All results below come from a machine-learned surrogate that estimates what the named method would give; none is a calculation or measurement. Some random noise has been added.

This section concerns a substitutional P atom as a nearest neighbour of Cl on the Ge sublattice in Ge (Fd-3m), whose binding energy (energy released when two neutral defects form a neutral pair) in estimated HSE06 is 1.2 eV.
Estimated r2SCAN+rVV10 | the NiAl(110)/WSi-ended W5Si3-type W5Si3(110) interface after the addition of H impurities at 3.7e14 cm⁻² (remark: this method has passed no lab check, and failed one on pairs that react) | interfacial work of separation (both surfaces relaxed, impurity retained by the one that binds it more strongly) | about 3.2 J/m2
For SiGe containing Li occupying one Si site and the O_i defect as nearest neighbours, the estimated HSE06 neutral binding energy (referenced to the two isolated neutral defects, positive if pairing is favoured) is about 1.2 eV.
For a vacancy left by a missing O atom in the first coordination shell of Li substituting for La in hexagonal La2O3, the estimated HSE06 pair binding energy (neutral charge states, negative if unbound) is about 5.53 eV.
Note that the estimated HSE06 interstitial binding energy (relative to the existing neutral cluster and a distant neutral interstitial, positive if bound) for one N atom in an interstitial position held at the vacancy-dopant cluster Al2V in germanium is about 4.8 eV.
Our estimated HSE06 estimate of the binding energy (energy released when two neutral defects form a neutral pair) for a single Si atom replacing B paired with Mg substituting for B at nearest-neighbour distance in zinc-blende BAs is 1.7 eV.
Estimated HSE06 predicts the pair binding strength (energy by which the neutral pair lies below its separate neutral constituents) for the nearest-neighbour pair of one Mg atom in place of a host Si atom and interstitial Cl in 3C-SiC to be about 2.67 eV.
Applied to the nearest-neighbour configuration of Li occupying one Sn site and the Si-on-O substitution in SnO, estimated HSE06 gives the binding energy (drop in energy from two distant neutral defects to one neutral pair) as 1.0 eV.
Going by estimated HSE06, the total association energy (energy released when the vacancy and all dopants come together, all species neutral) for the vacancy-dopant cluster SSn2V in Si (Fd-3m) should be 4.48 eV.
This section concerns the H interstitial placed at the MoSi2-on-Ge(001) interface (remark: an idealized interface), whose segregation energy (negative when the best interface site is more stable than a site inside the semiconductor) in estimated r2SCAN is -1.4 eV.
For reference, the estimated r2SCAN+rVV10 relaxed separation work (lower of the values for leaving the impurity on the film or on the substrate) for Nb(110) on HfO2(101) (tetragonal zirconia structure) with a sheet density of 4.5e14 H atoms per cm² where the two meet (remark: this method failed a lab check: a work of adhesion's change between two substrates) is about 1.75 J/m².
We report the estimated r2SCAN segregation energy (negative when the best interface site is more stable than a site inside the semiconductor) for interstitial C at the interface of Si(001) with an overlayer of amorphous SiO2 (remark: an idealized interface; a learned potential made the glass) as -1.26 eV.
Property: interfacial work of separation (both surfaces relaxed, impurity retained by the one that binds it more strongly); system: the Ta(110)/B-type pentoxide-type Nb2O5(111) interface with a sheet density of 3.0e14 O atoms per cm² (remark: this method failed a lab check: a work of adhesion's change between two substrates); estimated r2SCAN+rVV10 value: 2.1 J/m².
Turning to a single Na interstitial bound to a single S2V defect in Ge (Fd-3m) (remark: all defects neutral), the estimated HSE06 interstitial trapping energy amounts to 2.3 eV.
Turning to the Sc-on-Ga substitution and Cl at an interstitial site side by side in GaP (F-43m), the estimated HSE06 binding energy (separated minus paired, all defects neutral) amounts to 1.3 eV.
